According to ML-r2SCAN, BaCdHg2BiSF9 [P-1] has an average electron effective mass of 0.91 mₑ.
According to ML-r2SCAN, cadmium phosphite [R-3] has an average electron effective mass of 0.60 mₑ.
At the ML-r²SCAN+rVV10 level, NaSn2IBr4 [P2_1] shows an average electron effective mass of 0.57 mₑ.
At the ML-r²SCAN+U level, Cs8Na3Ce4AgF24 [Fm-3m] shows an average electron effective mass of 4.7 mₑ.
At the ML-r2SCAN level, RbMgCrS3 [Cmcm] shows an average electron effective mass of 1.42 mₑ.
At the ML-r²SCAN+rVV10 level, C7H7Br2NO2S [P-1] shows an average electron effective mass of 5.6 mₑ.
According to ML-r2SCAN, BaNdCuO2(BO3) [P4bm] has an average electron effective mass of 0.93 mₑ.
According to ML-r2SCAN, TmAlS2 [Pnma] has an average electron effective mass of 0.58 mₑ.
At the ML-r²SCAN+rVV10 level, C30H28N2O14La3 [P-1] shows an average electron effective mass of 18.2 mₑ.
At the ML-r²SCAN+rVV10 level, C12H10Cl3Sb [C2/c] shows an average electron effective mass of 2.75 mₑ.
According to ML-r2SCAN, LiLaNdSbO6 [P-1] has an average electron effective mass of 0.91 mₑ.
According to ML-r2SCAN, Mg6NbO8 [Pmma] has an average electron effective mass of 3.1 mₑ.
At the ML-r²SCAN+rVV10 level, NpSc4TaGeS11 [P2_1/c] shows an average electron effective mass of 2.01 mₑ.
According to ML-r²SCAN+U, NaCrF4 [P2_1/c] has an average electron effective mass of 3.2 mₑ.
According to ML-r²SCAN+rVV10, Dy2Si9H12C9N6O14 [P4/nmm] has an average electron effective mass of 2.9 mₑ.
According to ML-r2SCAN, Be4Zr2O7(OH)2 [Cmc2_1] has an average electron effective mass of 3.3 mₑ.
According to ML-r2SCAN, layered perovskite praseodymium dititanate has an average electron effective mass of 2.46 mₑ.
According to ML-r²SCAN+rVV10, (H3O)HSeO4 [P2_12_12_1] has an average electron effective mass of 0.66 mₑ.
According to ML-r2SCAN, Gd2MoO6 [C2/c] has an average electron effective mass of 9.6 mₑ.
At the ML-r2SCAN level, La2Zr2O5S2 [I4/mmm] shows an average electron effective mass of 0.71 mₑ.
According to ML-r²SCAN+rVV10, MoP4O13 [P-1] has an average electron effective mass of 6.7 mₑ.
At the ML-r2SCAN level, MgBe32Zn7Te40 [P222_1] shows an average electron effective mass of 0.51 mₑ.
According to ML-r²SCAN+rVV10, DyTa3Se6 [P6_322] has an average electron effective mass of 0.59 mₑ.
At the ML-r2SCAN level, NaNiV3O9 [Ama2] shows an average electron effective mass of 6.0 mₑ.